formula	space group	functional	largest sphere-integrated spin magnetisation [μB]
Sc3Al8Te4Mo12Ir4Au	Amm2, orthorhombic	ML-r²SCAN+rVV10	0.35
FeCo2Ir2	P4/m, tetragonal	ML-DFT-r2SCAN	3.10
ZnCuGeO4	P4_122, tetragonal	ML-r²SCAN+U	0.74
Ca4Zr2FeCu2MoO15	Cmcm, orthorhombic	ML-r²SCAN+U	3.61
Sn2FePd	P4/mmm, tetragonal	ML-DFT-r2SCAN	2.67
sidorenkite (Na3Mn(CO3)(PO4))	-	ML-r²SCAN+U	4.21
Ni2Ir9Zn	P4/mmm, tetragonal	ML-DFT-r2SCAN	0.76
CoMgMn3O8	Cm, monoclinic	ML-r²SCAN+U	3.18